Surrogate-model predictions for materials that may not exist (not simulated directly):

Formula	Space group	Case	Method	Remark	Result
SrZn2Ga2	I4/mmm, No. 139	-	ML-r2SCAN	-	wavelength at the reflectance minimum 488 nm
ScNiSb	F-43m	-	ML-r2SCAN	-	intensity reflection coefficient at 450 nm 44.6 %
BeFeSnF6	R-3m, No. 166	-	ML-r2SCAN+U+rVV10	-	E(VB) − E(VB−1) in the spin channel of the valence-band maximum 0.286 eV
yttrium(III) sulfate	R-3, No. 148	at 300 K	ML-r2SCAN+U	-	median lifetime of heat-carrying phonons 1.67 ps
AlCr2S4	Fd-3m, No. 227	-	ML-r2SCAN	-	maximum magnetic moment on an individual atom 3.14 μB
La4SnTe2Si	P2/m, No. 10	-	ML-r2SCAN+rVV10	-	longitudinal sound velocity vL 4.04 km s⁻¹
CeBeFe5CoGe5	P-62m, No. 189	-	ML-r2SCAN	-	Young's modulus 177 GPa
Ca6Fe3Si2Ge4	C2/m	-	ML-r2SCAN	-	highest plasma frequency ωp in any direction 1.89 eV
Tl2Se3MoO12	C2/m, No. 12	-	ML-r2SCAN+U	-	predicted energy gap including spin-orbit interaction 2.47 eV
TcNiSi2	Ibam	-	ML-r2SCAN	-	width of the hyperbolic region 0.000 eV
BaSrPtAu	P3m1	-	ML-r2SCAN	-	abs. cross section per particle volume (small sphere in water, 400–700 nm) 23.4 μm²/μm³
LaPt2Ge2	P4/nmm, No. 129	-	ML-r2SCAN	-	ħω_p (intraband, unscreened) 4.49 eV
SrIr4B4	P42/n, No. 86	-	ML-r2SCAN	-	resistivity–mean free path product along the best axis 12.7 ×10⁻¹⁶ Ω m²
LiBa2Mn3O8	C2/m, No. 12	-	ML-r2SCAN+U shifted to the HSE06 gap	-	predicted energy difference ΔE (absorption onset minus band gap) 0.217 eV
Zr86Hf14 amorphous alloy	-	-	ML-r2SCAN	a learned potential made the glass	average coordination number Z 12.2
FeScTaO5	P-1, No. 2	-	ML-r2SCAN	-	Weiss temperature θW -33 K
Ir(SeO3)2	P21/c, No. 14	at 300 K	ML-r2SCAN	-	κL 6.2 W/(m K)
Sc8CrSi7O28	Cm, No. 8	-	ML-r2SCAN0	-	maximum magnetic moment on an individual atom 1.58 μB
Ge2VI6	C2/m, No. 12	-	ML-r2SCAN+U+rVV10 shifted to the HSE06 gap	-	refractive index extrapolated to infinite wavelength 2.56
BaCaVO(PO4)2	P21/c, No. 14	-	ML-r2SCAN+U	-	bulk modulus under hydrostatic loading 74 GPa
Hf(CN2)2	P21/c	at 300 K	ML-r2SCAN	-	frequency ω at which the normalized cumulative κL reaches 50% 52.3 1/cm
PrCoNi4H4	P213, No. 198	-	ML-r2SCAN	-	sound velocity vT (shear mode) 2.73 km s⁻¹
K5PdF8	I4/mmm, No. 139	-	ML-r2SCAN	-	elastic constant C44 13.7 GPa
Ge4Si4B9As8P9	P3m1, No. 156	-	ML-HSE06	-	predicted lowest direct bandgap 1.63 eV
Sr2BiNbO6	P-1, No. 2	-	ML-r2SCAN shifted to the HSE06 gap	-	E_onset (direct absorption, α = 1/μm) 3.56 eV
Hf2MnAl	P4/mmm, No. 123	-	ML-r2SCAN	-	density ρ 10.8 g cm⁻³
Hf9Co4Ge2Pd5	Cm, No. 8	-	ML-r2SCAN	-	E_coh per atom 5.79 eV/atom
Nb10Mo9Pt5Au2	P4/mmm	-	ML-r2SCAN	-	electronic density of states at the Fermi level N(EF) 0.69 per eV per atom
K3Y3USe8	R-3m, No. 166	-	ML-r2SCAN+rVV10	-	electron density-of-states effective mass 4.0 mₑ
Hf2PdCu3Al2	P3m1, No. 156	-	ML-r2SCAN	-	resistivity–mean free path product (ρλ) 21.2 ×10⁻¹⁶ Ω m²
a-B40H29C31 (density 2.208 g/cm³)	-	-	ML-r2SCAN with HSE06's shift	a learned potential made the glass; this method failed a lab check	index of refraction (n) for 633 nm light 2.86
Ge5P6Se5	Pm, No. 6	-	ML-r2SCAN+rVV10 shifted to the HSE06 gap	-	refractive index extrapolated to infinite wavelength 3.16